Estimates for ideal, clean interfaces

At the ML-r2SCAN+rVV10 level, hexagonal Mg(10-10) on a hexagonal Be(0001) substrate shows a W_sep of 1.8 J/m2. At the ML-r2SCAN+rVV10 level, fcc Cu(111) on a rhombohedral SrSn2As2(0001) substrate shows a W_sep of 1.3 J/m2. At the ML-r2SCAN+rVV10 level, hexagonal Tb(0001) on a rhombohedral KYS2(10-14) substrate (remark: this method failed a lab check: work of separation) shows a W_sep of 1 J/m2. According to ML-r2SCAN+rVV10, R-3m Th3N4(0001) on P-3m1 CaI2(0001) has a W_sep of 0.2 J/m2. According to ML-r2SCAN+rVV10, trigonal Ti6O(0001) on a cubic HoTl(111) substrate has a W_sep of 3 J/m2. According to ML-r2SCAN+rVV10, cubic TiRu(111) on a cubic TbHg(100) substrate has a W_sep of 3.8 J/m2. According to ML-r2SCAN+rVV10, face-centered cubic Pb(100) on a tetragonal GeO2(100) substrate (remark: this method failed a lab check: work of separation) has a W_sep of 0.5 J/m2. At the ML-r2SCAN+rVV10 level, cubic Ca(100) on an orthorhombic CoB(110) substrate shows a W_sep of 3.1 J/m2.